Properties predicted by machine learning for materials that may not exist (not simulated directly)

ML-HSE06 with spin–orbit coupling run on In0.1875Ga0.8125Sb/Hg0.125Cd0.75Mg0.125S heterostructure (substrate: InP(001)) (remark: this method failed a lab check) finished: valence-band edge of the first layer above that of the second layer = 2.16 eV
ML-HSE06 with spin–orbit coupling run on Zn0.3125Cd0.6875Se/Hg0.5Zn0.375Cd0.125Se heterostructure (substrate: GaAs(001)) (remark: this method failed a lab check) finished: valence-band edge of the first layer above that of the second layer = -0.27 eV